Surrogate-model predictions

Within estimated r2SCAN+rVV10, I4/mcm Ta2Ni (110) grown on Fd-3m LaMg2 (110) is found to have a work of separation of 3.18 J/m².